Machine-learning estimates, not calculations

baddeleyite-type hafnium dioxide, (Cr<sub>i</sub>–In<sub>Hf</sub>) defect complex / ML-predicted HSE06 hybrid DFT (remark: shallow levels aren't counted) / triple donor level (3+/2+) above E<sub>v</sub>: 1.36 eV